Estimated by a model fitted to DFT

At the surrogate HSE06 level, Al on Zr's site next to Fe on Zr's site in HfZrO4 (Pc) (an ordered alloy) shows a pair binding energy (Al_{Zr}′ + Fe_{Zr}^{×} ⇌ (Al_{Zr}–Fe_{Zr})′, energy released on pairing) of 0.34 eV.

At the ML-HSE06 level, the O–Mn complex (O_{N}–Mn_{Al}) in aluminum nitride (AlN) shows a pair binding energy (Fermi energy at the conduction band edge, energy released on pairing) of 0.43 eV.